* CdKP in P4/nmm, T = 300 K: ML-r2SCAN+rVV10 lattice thermal conductivity in 100 nm grains 2.0 W/(m K)
* ZnHgF6 in P21/c, T = 300 K: ML-r2SCAN+U lattice thermal conductivity in 100 nm grains 2.2 W/(m K)
* Al2C3N6 in C2/m, T = 300 K: ML-r2SCAN meta-GGA lattice thermal conductivity in 100 nm grains 12 W/(m K)
* AcVF4 in R3, at 300 K: ML-r2SCAN+U lattice thermal conductivity in 100 nm grains 1.8 W/(m K)